Machine-learned estimates follow: all values approximate what the named method would give, and none is a calculation or measurement. Some random noise has been added.

Q: What is the estimated hybrid DFT (HSE06) binding energy (neutral pair from neutral constituents, positive means attraction) for a vacancy on the germanium sublattice next to copper on the silicon site (V_Ge–Cu_Si) in zinc blende SiGe (#216, long-range-ordered alloy)? A: 1.00 eV.
Turning to Au(001) bonded to RuSi(110) (caesium chloride type) with S at 0.67 monolayer coverage in between (remark: not checked against measurements), the estimated DFT (r2SCAN) relaxed separation work amounts to 0.5 J m-2.
Note that the estimated DFT (r2SCAN) interfacial segregation energy for a single Ni interstitial at the junction of YS and SiGe(001) (remark: an idealized interface) is -1.1 eV.
The estimated hybrid DFT (HSE06) data give the neutral-interstitial binding energy for a complex of one vacancy and one Sn on adjoining lattice sites in germanium (Ge) after capturing the Pd_i defect as 2.8 eV.
For a system consisting of a Mn–Pd defect pair (Mn_i–Pd_i) in 2H-WS2, the estimated hybrid DFT (HSE06) E_bind (neutral pair from neutral constituents, energy cost of separating the pair) is 0.8 eV.
According to estimated DFT (r2SCAN), the segregation energy per dopant atom for the Co interstitial at the interface of Si(110) with an overlayer of PtSn (remark: an idealized interface) equals -2.3 eV.
